ML estimates for materials that may not exist (not first-principles results).

When Cl_O in monoclinic PdSeO3 (palladium(II) selenite) in C2/m, No. 12 is calculated with ML-r2SCAN+rVV10 with HSE06 band edges (remark: further charges may be stable), the E(+/0) - E_VBM is 1.3 eV.
We ran ML-r2SCAN on orthorhombic SrMnZn2In intermetallic in Imm2, No. 44 and found that its Drude plasma frequency is 3.9 eV.
We ran ML-r2SCAN on the (101) surface of CsRbPdGe2 in Pmma and found that its surface formation energy is 0.2 J m⁻².
We ran ML-r2SCAN+rVV10 on a dilute Ca solute in Bi in R-3m and found that its solution energy referenced to the solute's elemental chemical potential is -1.0 eV.
We ran ML-r2SCAN+rVV10 with HSE06 band edges on the ZnSe(110) (F-43m)/NaErS2(0001) (R-3m) interface (remark: 4f levels left out) and found that its barrier height for holes going from ZnSe to NaErS2 is -1.9 eV.
When In0.4375Al0.5625As/Zn0.0625Cd0.5625Mg0.375S0.375Te0.625 on InP(001) is calculated with ML-HSE06 + spin-orbit coupling (remark: this method failed a lab check), the barrier height for electrons going from In0.4375Al0.5625As to Zn0.0625Cd0.5625Mg0.375S0.375Te0.625 is 0.0 eV.
When Sr3Sn2O7(100) (Cmcm) with a TiRe(100) (Pm-3m) overlayer is calculated with ML-r2SCAN+rVV10 (remark: this method failed a lab check), the work of separation (WoS) is 1.7 J m⁻².
We ran ML-r2SCAN+rVV10 on orthorhombic barium gallium arsenide (Ba7Ga4As9) in Pmmn, No. 59 and found that its B0 is 43 GPa.
When monoclinic Ca3Tl9B2Pd12 in C2/c, No. 15 is calculated with ML-r2SCAN, the modulus of rigidity is 24 GPa.
When ZrGa on ZnS(110) is calculated with ML-r2SCAN, the interface energy E_int is -0.4 J m⁻².
When orthorhombic strontium calcium gallium oxide (SrCaGa4O8) in Imm2, No. 44 is calculated with ML-r2SCAN, the isotropic average of the lattice thermal conductivity tensor at 300 K without isotopic disorder (phonon Boltzmann equation, r2SCAN meta-GGA) is 1.6 W/m·K.
We ran ML-r2SCAN on non-crystalline Si28.1Mg10.4O51N10.4 (remark: a learned potential made the glass) and found that its static relative permittivity is 6.3.
When non-crystalline Si32.1Ba11.9O16.3N39.8 is calculated with ML-r2SCAN (remark: a learned potential made the glass), the static relative permittivity is 11.
When monoclinic niobium silicide (Nb4Si3) in C2/c, No. 15 is calculated with ML-r2SCAN, the B0 is 197 GPa.
When Ge_As in monoclinic SbAsO3 in P21/c, No. 14 (at the defect's most favorable μ limit) is calculated with ML-r2SCAN+rVV10 with HSE06 band edges (remark: further charges may be stable), the defect formation energy at mid-gap is 1.5 eV.
When CaPdAgZn in R3m is calculated with ML-r2SCAN, the Drude plasma frequency is 6.0 eV.
When a tetragonal Re5Sn2B40W3(001) slab in P4/nmm, No. 129 is calculated with ML-RPBE, the RPBE-calculated hydrogen adsorption energy ΔE_H* is -0.4 eV.
When amorphous Ta86C14 oxide is calculated with ML-r2SCAN (remark: a learned potential made the glass), the static relative permittivity is 18.
When the (10-11) face of rhombohedral gadolinium lutetium oxide (Gd3Lu5O12) in R-3, No. 148 is calculated with ML-r2SCAN+rVV10, the surface formation energy is 1.6 J m⁻².
We ran ML-r2SCAN+rVV10 on CsHg3Br7 in C2/m and found that its ΔHf is -0.8 eV atom⁻¹.
We ran ML-GW (G₀W₀@r2SCAN) on tetragonal Zn2SnSiP4 in I-4, No. 82 and found that its predicted Eg is 2.1 eV.
We ran ML-r2SCAN+rVV10 on non-crystalline germanium-antimony-tellurium-sulfur (14 at.% Ge, 65 at.% Sb, 7 at.% Te and 14 at.% S) (remark: a learned potential made the glass) and found that its modulus of elasticity in tension is 32 GPa.
When Re on AlGaN2(000-1) is calculated with ML-r2SCAN with HSE06 band edges (remark: this method failed a lab check), the barrier height ΦBn is 1.7 eV.
When Ir_i in monoclinic Ba3GeP4 in Cm, No. 8 (at the defect's most favorable μ limit) is calculated with ML-r2SCAN with HSE06 band edges (remark: further charges may be stable), the defect formation energy at mid-gap is 2.3 eV.